formula & space group & method & formation energy [eV/atom] \\
\hline
NiPdSn$_{2}$ & Pmc2$_{1}$ & ML-r²SCAN & -0.33 \\
Y$_{5}$O & P4/mmm & ML-r²SCAN & -0.99 \\